Machine-learning estimates for possibly hypothetical materials

Within ML-r2SCAN+rVV10, Si₀.₆₄La₀.₂₃Al₀.₁₃O₀.₅₆N₀.₈₄ glass (remark: a learned potential made the glass) is found to have a Young's modulus of elasticity of 137 GPa. Within an ML model of a learned potential, Sb₁₈Al₁₂Te₅₂S₁₈ glass is found to have a volumetric mass density of 5.14 g/cm3.